Machine-learning estimates, not calculations

surrogate HSE06 run on 3C-SiC, nearest-neighbor pair of Sn at a C site and S in place of one C atom finished: equilibrium binding energy at the conduction band's bottom = -0.11 eV
estimated HSE06 run on zinc-blende GaAs (space group F-43m), As_Ga-P_As complex finished: pair binding energy at total charge +2 = -0.12 eV
surrogate HSE06 run on GeO2, Ga_i with charge +3, rutile finished: diffusion barrier = 0.28 eV
ML-predicted HSE06 run on wurtzite GaN, Cd_Ga-Nb_Ga complex (remark: shallow levels aren't counted) finished: transition level above valence band (+1/0) = 2.54 eV
ML-estimated r2SCAN run on germanium, Si_int with charge 0 finished: long-range migration barrier = 0.64 eV
ML-estimated HSE06 run on rock-salt MgO, La_Mg-Sc_Mg pair finished: binding energy when E_F lies at the conduction band's bottom = 0.62 eV
ML-estimated HSE06 run on A-La2O3, nearest-neighbour configuration of P at a site normally held by La and a vacancy left by a missing La atom (remark: shallow levels aren't counted) finished: -1/-3 level relative to the VBM = 4.1 eV
ML-estimated HSE06 run on monoclinic ZrO2, Cu at an interstitial site paired with P substituting for Zr at nearest-neighbour distance finished: neutral binding energy = 2.39 eV
ML-predicted HSE06 run on crystalline InGaZnO4, with Ga and Zn ordered in rows, nearest-neighbor pair of substitutional Zn on the Ga sublattice and a Ca atom occupying a Ga site finished: binding energy for Ca_Ga(-1) + Zn_Ga(0) → Ca_Ga–Zn_Ga(-1) = 0.18 eV
surrogate HSE06 run on monoclinic HfO2, first-neighbour pair formed by K substituting for Hf and the Sc_Hf substitutional defect (remark: shallow levels aren't counted) finished: ε(0/-1) referenced to the valence band edge = 1.17 eV
surrogate HSE06 run on zinc-blende InP, Na interstitial paired with the P monovacancy at nearest-neighbour distance finished: complex binding energy, v_P(+1) + Na_i(+1) → v_P–Na_i(+2) = 0.09 eV
ML-predicted HSE06 run on h-BN (space group P63/mmc), complex of Mn substituting for B and Na substituting for B (remark: shallow levels aren't counted) finished: transition level above valence band (-2/-3) = 5.1 eV
ML-estimated HSE06 run on wurtzite AlN (space group P63mc), first-neighbour pair formed by the Cl_i defect and the Fe_Al substitutional defect (remark: shallow levels aren't counted) finished: depth of the 0/-1 level below the CBM = 2.02 eV
ML-estimated HSE06 run on cuprite Cu2O, Si-on-Cu substitution paired with one N atom in place of a host O atom at nearest-neighbour distance finished: charge-neutral pair binding energy = 2.06 eV
ML-HSE06 run on theta-Al2O3, carbon at an aluminum site next to a chlorine interstitial finished: binding energy (positive if they attract) (C_Al(-1) + Cl_i(-1) → C_Al–Cl_i(-2)) = 1.54 eV
surrogate HSE06 run on HfZrO4 (space group Pc), nearest-neighbor pair of a Zr vacancy and Sc on the Hf site, an ordered alloy finished: binding energy (positive if they attract) (Sc_Hf(-1) + v_Zr(0) → Sc_Hf–v_Zr(-1)) = 0.35 eV
ML-estimated HSE06 run on diamond cubic Si (space group Fd-3m), Ag_Si-F_i complex (remark: shallow levels aren't counted) finished: transition level for 0/-1 relative to the VBM = 0.84 eV
estimated r2SCAN run on fcc Ag, Pt on the Ag site paired with a Ag vacancy finished: migration barrier = 0.9 eV
ML-HSE06 run on alpha-quartz SiO2 (space group P3221), Be on Si's site next to S on O's site finished: binding energy (positive if they attract) (Be_Si(-1) + S_O(0) → Be_Si–S_O(-1)) = 2.33 eV
surrogate HSE06 run on CdTe, interstitial W atom carrying total charge +3, zinc-blende finished: migration barrier = 1.34 eV
estimated r2SCAN run on bcc Ta, Cd on the Ta site paired with a Ta vacancy finished: migration energy = 1.03 eV
surrogate HSE06 run on diamond, Sb at a C site paired with a Cr atom at an interstitial site (remark: shallow levels aren't counted) finished: thermodynamic +2/+1 level above the valence band = 2.34 eV
estimated r2SCAN run on LiTaO3 (space group R3c), interstitially diffusing Si carrying total charge 0, rhombohedral finished: diffusion barrier = 0.96 eV
estimated HSE06 run on rhombohedral LaAlO3, complex of Mg occupying one Al site and C at a site normally held by O at nearest-neighbour separation (remark: shallow levels aren't counted) finished: +1/-1 ionization level above the VBM = 2.93 eV
estimated HSE06 run on CaF2 (space group Fm-3m), C on Ca's site next to Sc on Ca's site finished: reaction energy gain for C_Ca(-2) + Sc_Ca(+1) → C_Ca–Sc_Ca(-1) = 1.34 eV
ML-estimated HSE06 run on β-Ga2O3, first-neighbour pair formed by In substituting for Ga and Ag substituting for Ga finished: binding energy of the complex formed via Ag_Ga(-1) + In_Ga(0) → Ag_Ga–In_Ga(-1) = 0.03 eV
ML-estimated r2SCAN run on BAs, interstitially diffusing Ta with charge 0, zinc-blende finished: migration energy = 2.7 eV